Estimated by a model fitted to DFT

With estimated HSE, we obtain for the $\mathrm{Ni_{i}}$–$\mathrm{Cl_{C}}$ center in 4H-carborundum in P6$_3$mc, no. 186 an E$_{bind}$ for Fermi level in the middle of the gap (energy released on pairing) of 0.7 eV.
Calculations on a pair made of an interstitial vanadium atom and Ga-site Zn in β-gallium sesquioxide in C2/m, no. 12 with ML-predicted HSE yield an E$_{bind}$ for $\mathrm{Zn_{Ga}}$′ + $\mathrm{vanadium_{i}}^{••}$ ⇌ ($\mathrm{Zn_{Ga}}$–$\mathrm{vanadium_{i}}$)$^{•}$ (energy released on pairing) of 1.16 eV.
Calculations on the $\mathrm{Fe_{Al}}$–$\mathrm{Fe_{Al}}$ center in wurtzite aluminium nitride with surrogate HSE yield an E$_{bind}$ for neutral defects (energy released on pairing) of 0.2 eV.
Calculations on the $\mathrm{P_{N}}$–$\mathrm{Lu_{Si}}$ center in beta-trisilicon tetranitride with ML-predicted HSE yield an E$_{bind}$ for $\mathrm{Lu_{Si}}$′ + $\mathrm{P_{N}}^{•}$ ⇌ ($\mathrm{Lu_{Si}}$–$\mathrm{P_{N}}$)$^{×}$ (energy released on pairing) of 1.08 eV.
Calculations on interstitial Fe diffusion in zinc-blende ZnTe in F$\bar{4}$3m, no. 216 (q=+3) with ML-HSE yield a migration barrier of 0.85 eV.
Calculations on the $\mathrm{P_{O}}$–$\mathrm{Cd_{Be}}$ center in bromellite (beryllium monoxide) with ML-HSE yield an E$_{bind}$ for Fermi level at the conduction band minimum (energy released on pairing) of 0.04 eV.
With surrogate HSE, we obtain for the $\mathrm{Zr_{Ce}}$–$\mathrm{Sb_{Ce}}$ center in ceria (ceric oxide) (remark: shallow levels aren't counted) a (−/+) CTL above the VBM of 2.91 eV.
With ML-HSE, we obtain for a pair made of an interstitial vanadium atom and an interstitial F atom in bixbyite diindium trioxide in Ia$\bar{3}$, no. 206 an E$_{bind}$ for Fermi level in the middle of the gap (energy released on pairing) of 1.39 eV.
With ML-estimated HSE, we obtain for the $\mathrm{H_{i}}$–$\mathrm{Ba_{Zr}}$ center in monoclinic zirconium(IV) oxide in P2$_1$/c, no. 14 an E$_{bind}$ for Fermi level at the conduction band minimum (energy released on pairing) of 0.13 eV.
With ML-HSE, we obtain for Ag on Hf's site next to interstitial vanadium (V, which isn't a vacancy) in monoclinic HfO2 in P21/c an E$_{bind}$ for $\mathrm{Ag_{Hf}}$′′ + $\mathrm{vanadium_{i}}^{•••}$ ⇌ ($\mathrm{Ag_{Hf}}$–$\mathrm{vanadium_{i}}$)$^{•}$ (energy released on pairing) of 2.53 eV.
With surrogate r²SCAN, we obtain for interstitial Hf diffusion in bixbyite yttrium sesquioxide in Ia$\bar{3}$, no. 206 (q=+4) a migration barrier of 2.07 eV.
Calculations on the $\mathrm{Sr_{Zr}}$–$\mathrm{Sb_{Hf}}$ center in hafnium zirconate in Pc, no. 7 (alloy in an ordered configuration) with ML-HSE (remark: shallow levels aren't counted) yield a (−/+) CTL above the VBM of 1.12 eV.
Calculations on the $\mathrm{Te_{O}}$–$\mathrm{As_{La}}$ center in hexagonal lanthanum sesquioxide with ML-estimated HSE yield an E$_{bind}$ for neutral defects (energy released on pairing) of 1.6 eV.
Calculations on the $\mathrm{V_{Ge}}$–$\mathrm{Li_{Ge}}$ center in tetragonal germanium(IV) oxide with ML-estimated HSE yield an E$_{bind}$ for Fermi level in the middle of the gap (energy released on pairing) of 0.89 eV.
With ML-predicted HSE, we obtain for interstitial Ge diffusion in zinc-blende boron monoarsenide in F$\bar{4}$3m, no. 216 (q=0) a migration barrier of 1.34 eV.
Calculations on the $\mathrm{O_{i}}$–$\mathrm{Li_{i}}$ center in hexagonal boron nitride with surrogate HSE yield an E$_{bind}$ for $\mathrm{Li_{i}}^{•}$ + $\mathrm{O_{i}}$′′ ⇌ ($\mathrm{Li_{i}}$–$\mathrm{O_{i}}$)′ (energy released on pairing) of 3.41 eV.
With ML-predicted HSE, we obtain for the $\mathrm{C_{i}}$–$\mathrm{Cl_{O}}$ center in B4 zinc monoxide an E$_{bind}$ for $\mathrm{Cl_{O}}^{•}$ + $\mathrm{C_{i}}^{••}$ ⇌ ($\mathrm{Cl_{O}}$–$\mathrm{C_{i}}$)$^{•••}$ (energy released on pairing) of -1.44 eV.
Calculations on the $\mathrm{Sr_{Al}}$–$\mathrm{La_{Al}}$ center in sapphire (aluminum(III) oxide) with ML-HSE yield an E$_{bind}$ for $\mathrm{La_{Al}}^{×}$ + $\mathrm{Sr_{Al}}^{×}$ ⇌ ($\mathrm{La_{Al}}$–$\mathrm{Sr_{Al}}$)$^{×}$ (energy released on pairing) of 0.63 eV.
With ML-HSE, we obtain for the $\mathrm{V_{Ga}}$–$\mathrm{P_{Ga}}$ center in cubic gallium monoarsenide an E$_{bind}$ for $\mathrm{P_{Ga}}^{••}$ + $\mathrm{V_{Ga}}$′′′ ⇌ ($\mathrm{P_{Ga}}$–$\mathrm{V_{Ga}}$)′ (energy released on pairing) of 1.82 eV.
Calculations on the $\mathrm{Ge_{In}}$–$\mathrm{Ge_{In}}$ center in indium gallium zinc oxide in P2/m, no. 10 (alloy in an ordered configuration) with ML-HSE yield an E$_{bind}$ for neutral defects (energy released on pairing) of -0.33 eV.
With surrogate HSE, we obtain for the $\mathrm{H_{i}}$–$\mathrm{Cu_{i}}$ center in α-quartz silicon(IV) oxide in P3$_2$21, no. 154 (remark: shallow levels aren't counted) a (2+/3+) CTL below the CBM of 7.11 eV.
With ML-estimated HSE, we obtain for the $\mathrm{O_{i}}$–$\mathrm{C_{i}}$ center in wurtzite gallium mononitride in P6$_3$mc, no. 186 (remark: shallow levels aren't counted) a (+/2+) CTL above the VBM of 1.39 eV.
With ML-HSE, we obtain for the $\mathrm{Te_{As}}$–$\mathrm{Fe_{In}}$ center in CuAu-type InGaAs$_2$ (alloy in an ordered configuration) an E$_{bind}$ for Fermi level at the conduction band minimum (energy released on pairing) of 0.54 eV.
With ML-predicted HSE, we obtain for interstitial As diffusion in zinc-blende ZnS in F$\bar{4}$3m, no. 216 (q=-1) a migration barrier of 0.84 eV.